# Predictions of a model fitted to DFT

ML-r2SCAN+rVV10 with HSE06 band edges run on 1L MoSSe (Se side down) contacted by Hf(0001) (remark: this method failed a lab check) finished: Schottky barrier Φn = 0.79 eV
ML-r2SCAN+rVV10 with HSE06 band edges run on monolayer MoSi2N4 on Hf(0001) (remark: this method failed a lab check) finished: Schottky barrier Φn = 0.14 eV
ML-r2SCAN+rVV10 with HSE06 band edges run on monolayer BiOBr on Sn(101) (remark: this method failed a lab check) finished: Schottky barrier Φn = -0.35 eV
ML-r2SCAN+rVV10 with HSE06 band edges run on 1L ZrS₂ contacted by RhTe₂ (remark: this method failed a lab check) finished: Schottky barrier Φn = 0.31 eV
ML-r2SCAN+rVV10 with HSE06 band edges run on 1L HfS₂ contacted by TiSe₂ (remark: this method failed a lab check) finished: Schottky barrier Φn = 0.58 eV
ML-r2SCAN+rVV10 with HSE06 band edges run on 1L α-In₂Se₃ (tetrahedral In down) contacted by TaN(100) (remark: this method failed a lab check) finished: Schottky barrier Φn = 0.15 eV
ML-r2SCAN+rVV10 with HSE06 band edges run on monolayer ZrS3 on Ti(10-11) (remark: this method failed a lab check) finished: Schottky barrier Φn = -0.04 eV
ML-r2SCAN+rVV10 with HSE06 band edges run on 1L PdSe₂ contacted by VS₂ (remark: this method failed a lab check) finished: Schottky barrier Φn = 1.64 eV
ML-r2SCAN+rVV10 with HSE06 band edges run on 1L SnSe₂ contacted by ZrSiS (remark: this method failed a lab check) finished: Schottky barrier Φn = 0.21 eV
ML-r2SCAN+rVV10 with HSE06 band edges run on monolayer BiOCl on Ti(0001) (remark: this method failed a lab check) finished: Schottky barrier Φn = 0.70 eV
ML-r2SCAN+rVV10 with HSE06 band edges run on 1L ZrSe₃ contacted by TiN(100) (remark: this method failed a lab check) finished: Schottky barrier Φn = 0.34 eV
ML-r2SCAN+rVV10 with HSE06 band edges run on 1L TiS₃ contacted by TaSe₂ (remark: this method failed a lab check) finished: Schottky barrier Φn = 0.79 eV
ML-r2SCAN+rVV10 with HSE06 band edges run on 1L BiOI contacted by TaC(100) (remark: this method failed a lab check) finished: Schottky barrier Φn = -0.61 eV
ML-r2SCAN+rVV10 with HSE06 band edges run on 1L GaTe contacted by NbS₂ (remark: this method failed a lab check) finished: Schottky barrier Φn = 1.80 eV
ML-r2SCAN+rVV10 with HSE06 band edges run on 1L WSi₂N₄ contacted by Ta₂Se (remark: this method failed a lab check) finished: Schottky barrier Φn = 0.84 eV
ML-r2SCAN+rVV10 with HSE06 band edges run on 1L PtS₂ contacted by CuZn(110) (remark: this method failed a lab check) finished: Schottky barrier Φn = 1.01 eV
ML-r2SCAN+rVV10 with HSE06 band edges run on 1L ZrS₃ contacted by CuZn(110) (remark: this method failed a lab check) finished: Schottky barrier Φn = 0.09 eV
ML-r2SCAN+rVV10 with HSE06 band edges run on 1L MoTe₂ contacted by Ti(10-10) (remark: this method failed a lab check) finished: Schottky barrier Φn = 0.76 eV
ML-r2SCAN+rVV10 with HSE06 band edges run on 1L BiOCl contacted by Ru(11-20) (remark: this method failed a lab check) finished: Schottky barrier Φn = -0.35 eV
ML-r2SCAN+rVV10 with HSE06 band edges run on monolayer antimonene on IrO2(110) (remark: this method failed a lab check) finished: Schottky barrier Φn = 0.81 eV
ML-r2SCAN+rVV10 with HSE06 band edges run on monolayer α-In2Se3 (octahedral In down) on Ca2N (remark: this method failed a lab check) finished: Schottky barrier Φn = -0.22 eV
ML-r2SCAN+rVV10 with HSE06 band edges run on monolayer ZrSe3 on Mo(110) (remark: this method failed a lab check) finished: Schottky barrier Φn = 0.08 eV
ML-r2SCAN+rVV10 with HSE06 band edges run on 1L PtSe₂ contacted by ZrTe₂ (remark: this method failed a lab check) finished: Schottky barrier Φn = 0.90 eV
ML-r2SCAN+rVV10 with HSE06 band edges run on 1L Bi₂Te₃ contacted by TiS₂ (remark: this method failed a lab check) finished: Schottky barrier Φn = 0.45 eV